Neural-network predictions for known or invented materials

We ran ML-r2SCAN+rVV10 with HSE06 band edges on a film of Fm-3m Ac(111) on I4/mmm Sr3Ti2O7(001) (remark: this method failed a lab check) and found that its electron barrier is 0.06 eV. When monoclinic C5H8CuB5 (space group P2_1/c) is calculated with ML-HSE, the predicted band gap is 4.14 eV.